Approximate values from a learned model for real and hypothetical materials (not simulated directly).

[ML-r²SCANh] Ga4S3 (space group Cmc2_1): estimated bandgap energy = 1.88 eV
[ML-r²SCAN and r²SCAN+rVV10] Cs7Li3Al2Sn3S11 (space group P-3m1): electronic contribution to the dielectric constant = 4.22
[ML-r²SCAN] glassy Si0.55La0.34Sr0.11O1.72 (remark: a learned potential made the glass): estimated energy gap including band tails = 4.53 eV
[ML-r²SCAN+rVV10 with HSE06 band edges] Pnma GdScO3(110) on Pnma YCrO3(110) (remark: 4f levels left out): valence band offset ΔEv (positive if lower in YCrO3) = -0.79 eV
[ML-r²SCAN+rVV10] La3Be2B4 (space group P-3m1): estimated bandgap energy = 0.00 eV
[ML-r²SCAN] Sc3Pd4P4 (space group Immm): bulk modulus = 145 GPa
[ML-r²SCAN] GeSiS4 (space group P21/c): ε(0) = 5.71
[ML-r²SCAN+rVV10] glassy B0.39Si0.3Ge0.18Ca0.13O1.67 (remark: a learned potential made the glass): formation energy relative to the pure elements = -2.60 eV/atom